Machine-learning estimates, not calculations

* PtF4(100) deposited on FeSe2(001): surrogate r²SCAN+rVV10 work of separation 1.6 J/m²
* Ta2B(001) deposited on Ni3S2(10-11): surrogate r²SCAN+rVV10 work of separation 3.72 J/m²
* Zr9S2(001) deposited on cubic TaN(100): surrogate r²SCAN+rVV10 work of separation 3.18 J/m²
* Ra(100) deposited on monoclinic Al2O3(100): surrogate r²SCAN+rVV10 (remark: this method failed a lab check: work of separation) work of separation 0.41 J/m²
* CuAu(101)/SrSnO3(001) (orthorhombic perovskite type) interface: surrogate r²SCAN+rVV10 (remark: this method failed a lab check: a work of adhesion's change between two substrates) work of separation 1.26 J/m²
* TiSi2(001) [Cmcm] deposited on hexagonal CuAlO2(10-10): surrogate r²SCAN+rVV10 (remark: this method failed a lab check: work of separation) work of separation 0.87 J/m²
* K(110) deposited on Cu3Au(100): surrogate r²SCAN+rVV10 work of separation 1.18 J/m²
* Co2FeSi(110) deposited on YPt2(100): surrogate r²SCAN+rVV10 work of separation 3.52 J/m²
* Bi2Te3(0001) deposited on TlErS2(0001): surrogate r²SCAN+rVV10 work of separation 0.21 J/m²
* Ti5Si3(10-10) deposited on TlI(001): surrogate r²SCAN+rVV10 (remark: this method failed a lab check: work of separation) work of separation 1.41 J/m²
* WP2(010) deposited on YGe(001): surrogate r²SCAN+rVV10 work of separation 1.63 J/m²
* Pd(001)/KCl(001) (rock salt type) interface: surrogate r²SCAN+rVV10 (remark: this method failed a lab check: a work of adhesion's change between two substrates) work of separation 0.56 J/m²
* TbAs(100) deposited on K2MgH4(001): surrogate r²SCAN+rVV10 (remark: this method failed a lab check: work of separation) work of separation 0.6 J/m²
* TaN(10-11) [P-6m2] deposited on Ti(0001): surrogate r²SCAN+rVV10 work of separation 4.51 J/m²
* P63/mmc Zn(0001) on I4/mcm W5Si3(110): surrogate r²SCAN+rVV10 work of separation 2.92 J/m²
* CoGa(110) deposited on Bi2O2S(021): surrogate r²SCAN+rVV10 (remark: this method failed a lab check: work of separation) work of separation 0.85 J/m²